Approximate values from a learned model for known or invented materials

Compound; Symmetry; Method; Electron density of states mass [m_e]
RaSr2Po14Te5O37; C2; ML-r²SCAN; 2.35
SmY15O24; C2; ML-r²SCAN; 0.51
BiGa2AlS6; C2/c; ML-r²SCAN+rVV10; 1.03
Ac2TeS2; P-3m1; ML-r²SCAN+rVV10; 0.96
Al5H8C5; R-3; ML-r²SCAN; 1.51
Sr2CrScO6; C2/m; ML-r²SCAN+U; 1.79
SrMn2PN; Cmcm; ML-r²SCAN; 1.96
Li2La4ZnTe4O20; P-1; ML-r²SCAN; 0.70